Machine-learning estimates for real and hypothetical materials:

ML-DFT-r2SCAN predicts that an isolated Zn solute atom in alpha-Cr has a solution enthalpy referenced to the pure solute element of 0.48 eV.

ML-DFT-r2SCAN gives a dilute Y solute in Zr (Im-3m) a solution enthalpy referenced to the pure solute element of 0.51 eV.

ML-DFT-r2SCAN predicts that a dilute Ir solute in Mo (Fm-3m) has a solution enthalpy referenced to the pure solute element of 0.09 eV.

ML-DFT-r2SCAN gives an isolated Ag solute atom in Bi (P63/mmc, No. 194) a solution enthalpy referenced to the pure solute element of 0.94 eV.

ML-DFT-r2SCAN predicts that a dilute Mn solute in Th (P63/mmc) has a solution enthalpy referenced to the pure solute element of 0.53 eV.

ML-DFT-r2SCAN gives an isolated Si solute atom in omega-Hf a solution enthalpy referenced to the pure solute element of -0.58 eV.